Approximate values: calculated results with some random noise added.

For a complex of a scandium-for-aluminum substitution and an yttrium-for-aluminum substitution in wurtzite aluminium nitride (P6_3mc, #186), approximate r²SCAN gives the lowest energy found relative to the nearest pair (charge 0, 4.37 Å apart) as about 0.10 eV.
If you need the lowest energy found relative to the nearest pair (charge +1, 3.43 Å apart) for a complex of a chlorine-for-oxygen substitution and a gallium-for-aluminum substitution in α-aluminium oxide (R-3c, #167), approximate r²SCAN gives about 0.1 eV.
With approximate r²SCAN, the upper bound on the migration barrier (in all three dimensions) for migration of the calcium interstitial in 4H-carborundum (P6_3mc, #186, 2+ charge state) is about 2.89 eV.
For the electron barrier for ScNi2/GaN(10-10) (remark: this method failed its lab check), the approximate r2SCAN with HSE06 band edges value is 1.02 eV.
For a bilayer with Mo0.25W0.75Te2 on top of GaSe, the approximate r2SCAN+rVV10 with HSE06 band edges electron barrier from the lower sheet into the upper is -0.62 eV.
The approximate HSE06 + SOC number for the hole barrier from the first layer into the second of Zn0.375Mg0.625S0.5Te0.5/Al0.25Ga0.75P0.25Sb0.75, pseudomorphic on InP(110) is about -1.09 eV.
Here the transition level above valence band (-1/-3) for a complex of a carbon-for-oxygen substitution and hydrogen in an interstitial position in monoclinic zirconium oxide (P2_1/c, #14) is given by approximate r²SCAN as 4.5 eV.
